Estimates, from a fitted model

Columns: ML-estimated Debye temperature [kelvin]; ML-estimated melting point T_m [kelvins]; ML-estimated atomic volume [Å³]
Rb4Sc3Ag3S8 | 230 1276 24.9
Ta$_{1.5}$Os$_{1.5}$C$_{12}$I$_{2}$O$_{12}$ | 210 863 19.16
Nb0.8CoP0.3Sb0.7 | 390 1596 16.49
Ta$_{0.96}$Hf$_{0.04}$ | 260 3106 18.30
Pb$_{7}$Te$_{3}$ | 120 752 32.7
YFCu | 340 1423 16.64
Sr$_{2}$Ce$_{2}$Al$_{4}$B$_{2}$O$_{15}$ | 450 1789 13.62
ScInPd | 250 1558 19.22
CaZr$_{3}$AlN | 360 1749 19.42
Ho$_{3}$Li$_{6}$Si$_{2}$Ge$_{6}$ | 370 1345 17.69
Cr$_{1.98}$Fe$_{0.02}$GeC | 470 1622 11.34
Ni$_{8}$K$_{4}$Ge | 240 1080 20.6
RhSbP | 420 1493 18.09
Si$_{3}$Mo$_{4}$W | 540 2415 14.15
SrDy$_{2}$NiO$_{5}$ | 380 2294 13.05
CsCo$_{2}$As$_{2}$ | 250 1342 21.6